Neither calculated nor measured, every value below is a machine-learned model's estimate of what the named method would find. Some random noise has been added.

The table lists the surrogate r2SCAN solute segregation energy (energy with the dopant at its preferred interface site less that with it in the semiconductor) for an extra Na atom between lattice sites where BaGe6 meets Si(001) (remark: an idealized interface) as -2.53 eV.
Modelling interstitial Ag placed at the Tl (hcp)-on-Ge(110) interface (remark: an idealized interface) with surrogate r2SCAN, one finds that the bulk-to-interface transfer energy (dopant energy at the best interface site minus that in the semiconductor) is -1.85 eV.
The table lists the surrogate r2SCAN interface segregation energy for an interface between TaRh3 and Si(001) containing Zn at an interstitial site (remark: an idealized interface) as about -1.8 eV.
Entry for Sb occupying one Si site at the plane of contact between Mo3Ge and Si(111) (remark: an idealized interface): surrogate r2SCAN segregation energy per dopant atom = -0.63 eV.
